Estimates for ideal, clean interfaces

Mo (110) [Im-3m] with a Fe3Al2Si4 (001) [Cmcm] overlayer | surrogate r2SCAN+rVV10 | work of separation 4.5 J/m²
Zr9S2 (001) [I41/amd] with a Ti3B4 (001) [Immm] overlayer | surrogate r2SCAN+rVV10 | work of separation 3.4 J/m²
Fd-3m ZnGa2O4(111) on P-3m1 Ba3MgNb2O9(0001) | surrogate r2SCAN+rVV10 | work of separation 3.3 J/m²
Ni3Si (110) [Pm-3m] with an YB4 (001) [P4/mbm] overlayer | surrogate r2SCAN+rVV10 | work of separation 4.3 J/m²
AlAs (110) [F-43m] with a NiSi (111) [Pnma] overlayer | surrogate r2SCAN+rVV10 (remark: this method failed a lab check: work of separation) | work of separation 1.8 J/m²
RbBr (100) [Fm-3m] with a GdNbO4 (110) [C2/c] overlayer | surrogate r2SCAN+rVV10 | work of separation 0.7 J/m²
InGaO3 (0001) [P63/mmc] with a BeS (111)A [F-43m] overlayer | surrogate r2SCAN+rVV10 | work of separation 2.4 J/m²
MoN (10-11) [P63mc] with a PdHg (110) [P4/mmm] overlayer | surrogate r2SCAN+rVV10 | work of separation 2.2 J/m²
I4/mmm SrO2(001) on Cc Cu2SiS3(010) | surrogate r2SCAN+rVV10 | work of separation 1 J/m²
Bi2S3 (100) [Pnma] with an AlP (100) [F-43m] overlayer | surrogate r2SCAN+rVV10 | work of separation 0.7 J/m²
Hf (0001) [P63/mmc] with a ThNi2 (0001) [P6/mmm] overlayer | surrogate r2SCAN+rVV10 | work of separation 4.8 J/m²
La (111) on orthorhombic perovskite-structured LaGaO3 (100) | surrogate r2SCAN+rVV10 (remark: this method failed a lab check: a work of adhesion's change between two substrates) | work of separation 2.4 J/m²
Pm-3n Nb3Au(110) on Fm-3m VH2(111) | surrogate r2SCAN+rVV10 | work of separation 3.7 J/m²
Cu3Au (111) on Si-terminated W5Si3-structured W5Si3 (110) | surrogate r2SCAN+rVV10 (remark: this method has passed no lab check, and failed one on pairs that react) | work of separation 2.7 J/m²
La (001) on cubic perovskite-structured KTaO3 (110) | surrogate r2SCAN+rVV10 (remark: this method failed a lab check: a work of adhesion's change between two substrates) | work of separation 1.7 J/m²
HfN (100) [Fm-3m] with a Ti2O3 (11-20) [R-3c] overlayer | surrogate r2SCAN+rVV10 | work of separation 1.8 J/m²
Os (0001) on rock salt-structured LiCl (110) | surrogate r2SCAN+rVV10 (remark: this method failed a lab check: a work of adhesion's change between two substrates) | work of separation 0.7 J/m²
PtSi (101) [Pnma] with a ScGe (010) [Cmcm] overlayer | surrogate r2SCAN+rVV10 | work of separation 2.9 J/m²
Pm-3m ScRh3(111) on Fm-3m Na2Se(111) | surrogate r2SCAN+rVV10 (remark: this method failed a lab check: work of separation) | work of separation 0.7 J/m²
RbCaF3 (100) [Pm-3m] with a PbF4 (001) [I4/mmm] overlayer | surrogate r2SCAN+rVV10 | work of separation 0.4 J/m²
Ti (0001) on SiC (10−10) (4H type) | surrogate r2SCAN+rVV10 (remark: this method failed its lab check) | work of separation 4.3 J/m²
Al5C3N (0001) [P63/mmc] with a Ca2AsI (0001) [R-3m] overlayer | surrogate r2SCAN+rVV10 | work of separation 0.2 J/m²
NiGe (101) [Pnma] with a HfSi (001) [Pnma] overlayer | surrogate r2SCAN+rVV10 | work of separation 3.1 J/m²
Ac (100) [Fm-3m] with an YPt3 (100) [Pm-3m] overlayer | surrogate r2SCAN+rVV10 | work of separation 4.1 J/m²